These calculated values have been blurred a little, so none is exact.

[approximate r2SCAN (Ansatz, unrelaxed, k points: 4)] The n-SBH change for the boron impurity occupying silicon site 4 in plane 4, surrounded by 4 Si, at an amorphous Ti0.33Si0.67 contact on silicon (sample 4) is 0.75 eV.
Method: approximate DFT (r2SCAN); property: single-vacancy formation energy; structure: W migration by the vacancy mechanism in Al (Fm-3m, fcc, on Al's site, paired with a vacancy of Al); value: about 0.66 eV.
For a system consisting of a CoTc gate electrode on amorphous ZrO2 (remark: a learned potential made the glass), the approximate DFT (r2SCAN) work of adhesion W_ad for rigid separation is 2.69 J/m^2.
Q: What is the approximate DFT (r2SCAN) ΔG_seg at grain boundaries for In in hcp Co at 600 K? A: -0.31 eV.
The table lists the approximate hybrid DFT (HSE06) migration barrier along [0 0 1] for migration of the gold interstitial in disilicon dinitride oxide (Cmc2_1, No. 36, orthorhombic, charge state -1) as 0.9 eV.
For a system consisting of As migration by the vacancy mechanism in C (Fd-3m, diamond-cubic, on C's site, paired with a vacancy of C, charge -1) (remark: r2SCAN's barrier changed by -0.77 eV from the smaller supercell to the larger, so it may not be converged in the cell's size), the approximate DFT (r2SCAN) 3D migration energy barrier E_m is about 8.77 eV.
For a tin–aluminum defect pair (Sn_Si–Al_Si) in c-silicon, we find the approximate hybrid DFT (HSE06) binding energy for Fermi level in the middle of the gap (> 0 is attractive) to be about -0.4 eV.
Based on approximate DFT (r2SCAN), the upper bound on the migration barrier in the (0 0 1) plane for migration of the bromine interstitial in IGZO (P2/m, No. 10, ordered crystalline, charge state +1) is estimated at about 1.22 eV.
[approximate hybrid DFT (HSE06)] The migration barrier along [0 1 0] for diffusion of the In_Al-V_Al complex in aluminium oxide (C2/m, No. 12, θ-phase, charge state -3) is 3.18 eV.
[approximate r2SCAN+rVV10 with HSE06 band edges] The valence band offset ΔE_v (positive if lower in the top layer) for the PbBi2Te4/SnS2 vdW heterojunction (remark: this method failed a lab check: barrier for holes) is -1.47 eV.
The binding energy for neutral pair from neutral constituents (> 0 is attractive) obtained with approximate hybrid DFT (HSE06) for In on Si's site next to interstitial Ni in diamond cubic Si (Fd-3m) is 1.1 eV.
We consider an antimony–phosphorus defect pair (Sb_Si–P_Ge) in zinc-blende Si0.5Ge0.5 (an ordered alloy), for which the approximate hybrid DFT (HSE06) binding energy for (P_Ge–Sb_Si)^{0} from P_Ge^{+1} + Sb_Si^{+1} + 2 e⁻ (> 0 is attractive) is about 0.29 eV.
Going by approximate DFT (r2SCAN), the segregation energy E_seg from the InP interior for interfacial Ga occupying Al or In lattice sites in the In0.5Al0.5As/InP(001) heterostructure (1.43×10¹⁴ per cm²) should be 0.03 eV.
Approximate r2SCAN (Ansatz, relaxing) | a Σ3(112) boundary in copper with S and O occupying interstitial voids 1 and 2, respectively, and an additional O substituting for Cu at the compressed site | average segregation energy per defect | about -1.04 eV
The table lists the approximate hybrid DFT (HSE06) binding energy for neutral pair from neutral constituents (> 0 is attractive) for Zr on Sc's site next to interstitial H in cubic Sc2O3 (Ia-3) as about 3.56 eV.
Result for substitutional As on Ge or Si sites at the Ge/Si0.25Ge0.75(001) interface (1.59×10¹⁴ per cm²) (remark: the alloy is an ordered stand-in), approximate DFT (r2SCAN) level, ΔE (substituting for Si in bulk Si0.25Ge0.75, relative to the main interface site): 0.0 eV.
For a vacancy–magnesium defect pair (V_In–Mg_In) in bixbyite indium sesquioxide (Ia-3, No. 206) (remark: Mg_In–v_In(-4) may not be converged), the (-4/-3) thermodynamic transition level below the conduction band edge at the approximate hybrid DFT (HSE06) level of theory is about -0.08 eV.
